Output of a DFT surrogate for real and hypothetical materials (not first-principles results)

ML-DFT-HSE06 run on amorphous SiO2-Sc2O3 (molar ratio 81:19) (remark: a learned potential made the glass) finished: predicted gap with tail states = 5.63 eV
ML-DFT-r2SCAN run on amorphous Si67Al33 oxynitride with 8% N (remark: a learned potential made the glass) finished: predicted gap with tail states = 4.13 eV
ML-DFT-r2SCAN run on amorphous Ti70Sb30 oxynitride with 27% N (remark: a learned potential made the glass) finished: predicted gap with tail states = 1.99 eV
ML-DFT-HSE06 run on amorphous Se36Ge24As15Te15Ga10 (remark: a learned potential made the glass) finished: predicted E_gap (excl. tail states) = 1.76 eV
ML-DFT-HSE06 run on amorphous S73Mg16Sr11 oxide (remark: a learned potential made the glass) finished: predicted gap with tail states = 5.52 eV
ML-DFT-r2SCAN run on amorphous SiO2-Sc2O3-TiO2 (molar ratio 67.9:25.8:6.3) (remark: a learned potential made the glass) finished: predicted gap with tail states = 3.66 eV
ML-DFT-r2SCAN run on amorphous GeO2-Al2O3-Ta2O5 (molar ratio 78.8:17:4.2) (remark: a learned potential made the glass) finished: predicted gap with tail states = 3.68 eV
ML-DFT-HSE06 run on amorphous Mg47Ta28Y25 oxynitride with 25% N (remark: a learned potential made the glass) finished: predicted gap with tail states = 3.88 eV
ML-r²SCAN+D3 run on amorphous S50Ge41As9 (remark: a learned potential made the glass) finished: predicted E_gap (excl. tail states) = 1.74 eV
ML-DFT-r2SCAN run on amorphous Y2O3-Al2O3-SiO2 (molar ratio 37.6:22.4:40) (remark: a learned potential made the glass) finished: predicted gap with tail states = 4.46 eV
ML-DFT-r2SCAN run on amorphous Ge66Ta34 oxynitride with 24% N (remark: a learned potential made the glass) finished: predicted gap with tail states = 2.69 eV
ML-r²SCAN+D3 run on amorphous Se49As38Ga13 (remark: a learned potential made the glass) finished: predicted E_gap (excl. tail states) = 1.56 eV